| Crystal | Space group | Functional | Remark | Result |
|---|---|---|---|---|
| Y2InGa7 | P4mm | ML-DFT-r2SCAN | - | formation energy -0.4 eV per atom |
| amorphous Ni62La19Mo12Al7 oxide | - | ML-r²SCAN+rVV10 | a learned potential made the glass | formation energy -2.3 eV/atom |
| amorphous Ti77Ge18Mo5 oxide | - | ML-r²SCAN with HSE06's shift | a learned potential made the glass; this method failed a lab check | estimated Tauc gap 4.0 eV |
| (100)-oriented orthorhombic AlGaBaS4 surface | I222, #23 | ML-DFT-r2SCAN | - | ionization energy 6.5 eV |
| InAs0.9375P0.0625/Ga0.5Al0.5As heterojunction grown on InP(001) | - | ML-HSE06+SOC | this method failed a lab check | hole barrier from the first layer into the second 0.2 eV |
| orthorhombic Cu2MgLi2K4F18 | Fdd2, #43 | ML-DFT-HSE06 | - | estimated band gap 2.5 eV |
| Ag(100)–ML PbI2 interface | - | ML-r²SCAN+rVV10 | - | unrelaxed work of separation 0.4 J/m² |
| rhombohedral PdEuF6 | R-3, #148 | ML-DFT-r2SCAN | without LO-TO splitting | highest zone-center phonon 530 cm⁻¹ |
| Ni3C(10-14) with a Re(0001) overlayer, coincidence cell 2 | - | ML-r²SCAN+rVV10 | this method failed a lab check | work of separation 4.9 J/m² |
| Y6Ni2Pt | Immm | ML-DFT-r2SCAN | - | formation energy -0.5 eV per atom |
| TaC on H-terminated diamond(111) | - | ML-r²SCAN with HSE06 band edges | this method failed a lab check | electron barrier 4.7 eV |
| amorphous indium bismuth oxide (Bi/(In+Bi) = 0.37) | - | ML-DFT-r2SCAN | a learned potential made the glass | static dielectric constant 20 |
| amorphous Co65Si35 oxide | - | ML-r²SCAN+rVV10 | a learned potential made the glass | density 4.0 g/cm³ |
| hexagonal Mn2Ni3La | P6/mmm, #191 | ML-DFT-r2SCAN | - | estimated band gap 0.0 eV |
| triclinic In2CuSe3S | P1, #1 | ML-r²SCAN+rVV10 | - | estimated band gap 0.0 eV |
| Cu(111) with an AlAs(110) overlayer, coincidence cell 4 | - | ML-r²SCAN+rVV10 | this method failed a lab check | work of separation 1.8 J/m² |